Estimated by a model fitted to DFT

[ML-DFT (r2SCAN)] polar orthorhombic HfO2 (Pca2_1, no. 29), migration of the W interstitial, charge state +1: migration barrier = 2.63 eV
[ML-estimated hybrid DFT (HSE06)] wurtzite GaN, (V_N–Ga_i) defect complex: binding energy ((V_N-Ga_i)¹⁺ formed from V_N⁰ + Ga_i¹⁺, positive means attraction) = 2.79 eV
[ML-predicted hybrid DFT (HSE06)] alpha-quartz SiO2 (P3221), interstitial K next to interstitial Na (remark: shallow levels aren't counted): E(2+/0) - E_VBM = 5.13 eV
[ML-estimated hybrid DFT (HSE06)] 2H-WS2 (P6_3/mmc, no. 194), (Be_W–Br_S) defect complex (remark: shallow levels aren't counted): E(0/1-) - E_VBM = 0.16 eV